Output of a DFT surrogate for materials that may not exist (not simulated directly)

| formula | symmetry | system | functional | remark | result |
|---|---|---|---|---|---|
| Bi | I4$_1$/amd, no. 141 | single tantalum impurity atom | ML-r2SCAN | - | heat of solution from its element 2.47 eV |
| Lu$_3$AlO$_6$ | Ia$\bar{3}$, no. 206 | (111) facet | ML-r2SCAN | - | ionization potential 5.66 eV |
| chalcopyrite LiAlTe$_2$ | - | Al-on-Te antisite defect | ML-HSE06 | further charges may be stable | transition level above valence band (+1/0) 1.46 eV |
| a-In$_9$As$_{13}$Te$_{78}$ | - | - | ML-r2SCAN+rVV10 | a learned potential made the glass | density 5.66 g/cm³ |